Estimated by a model fitted to DFT

Compound & Symmetry & System & Method & Result \\
\hline
sapphire (Al$_{2}$O$_{3}$) & - & Fe–Zn complex ($\mathrm{Fe_{Al}}$–$\mathrm{Zn_{Al}}$) & surrogate HSE06 & complex binding energy (energy cost of separating the pair) for $\mathrm{Fe_{Al}}^{2-}$ + $\mathrm{Zn_{Al}}^{-}$ → ($\mathrm{Fe_{Al}}$–$\mathrm{Zn_{Al}}$)$^{3-}$ -0.78 eV \\
HfZrO$_{4}$ (hafnium zirconium oxide) & Pc & Ba–vacancy complex ($\mathrm{Ba_{Zr}}$–$\mathrm{V_{Zr}}$), ordered alloy structure & surrogate HSE06 & complex binding energy (energy cost of separating the pair) for $\mathrm{Ba_{Zr}}^{2-}$ + $\mathrm{V_{Zr}}^{4-}$ → ($\mathrm{Ba_{Zr}}$–$\mathrm{V_{Zr}}$)$^{6-}$ -0.34 eV \\
monoclinic ZrO$_{2}$ & - & Cd–Na complex ($\mathrm{Cd_{Zr}}$–$\mathrm{Na_{i}}$) & ML-estimated HSE06 & complex binding energy (energy cost of separating the pair) for $\mathrm{Cd_{Zr}}^{0}$ + $\mathrm{Na_{i}}^{+}$ → ($\mathrm{Cd_{Zr}}$–$\mathrm{Na_{i}}$)$^{+}$ 0.44 eV \\
zircon-type HfSiO$_{4}$ & - & C–Ni complex ($\mathrm{C_{i}}$–$\mathrm{Ni_{i}}$) & ML-predicted HSE06 & complex binding energy (energy cost of separating the pair) for neutral pair from neutral constituents 1.35 eV \\
wurtzite BeO & P6$_{3}$mc & La–Si complex ($\mathrm{La_{Be}}$–$\mathrm{Si_{Be}}$) & estimated HSE06 & complex binding energy (energy cost of separating the pair) for $\mathrm{La_{Be}}^{-}$ + $\mathrm{Si_{Be}}^{2-}$ → ($\mathrm{La_{Be}}$–$\mathrm{Si_{Be}}$)$^{3-}$ 2.04 eV \\
β-Ga2O3 & C2/m & K on Ga's site next to Li on Ga's site & ML-HSE06 & complex binding energy (energy cost of separating the pair) for Fermi energy at the conduction band edge -1.18 eV \\
Si & - & Cu–Cu complex ($\mathrm{Cu_{i}}$–$\mathrm{Cu_{i}}$) & ML-predicted HSE06 & complex binding energy (energy cost of separating the pair) for neutral pair from neutral constituents 0.63 eV \\
GaAs (gallium arsenide) & - & Al–vacancy complex ($\mathrm{Al_{Ga}}$–$\mathrm{V_{As}}$) & ML-predicted HSE06 & complex binding energy (energy cost of separating the pair) for $\mathrm{Al_{Ga}}^{0}$ + $\mathrm{V_{As}}^{+}$ → ($\mathrm{Al_{Ga}}$–$\mathrm{V_{As}}$)$^{+}$ 0.21 eV \\
cubic CaF$_{2}$ & - & Li–Lu complex ($\mathrm{Li_{Ca}}$–$\mathrm{Lu_{Ca}}$) & surrogate HSE06 & complex binding energy (energy cost of separating the pair) for Fermi energy at mid-gap 0.58 eV \\
2H-MoS2 & P63/mmc & Si on S's site next to W on Mo's site & ML-predicted HSE06 & complex binding energy (energy cost of separating the pair) for neutral pair from neutral constituents 0.08 eV \\
wurtzite AlN & P63mc & I on N's site next to Mg on Al's site & surrogate HSE06 & complex binding energy (energy cost of separating the pair) for neutral pair from neutral constituents 4.76 eV \\
ZnO (zinc oxide) & - & Be–Li complex ($\mathrm{Be_{Zn}}$–$\mathrm{Li_{Zn}}$) & surrogate HSE06 & complex binding energy (energy cost of separating the pair) for Fermi energy at the valence band edge 0.39 eV \\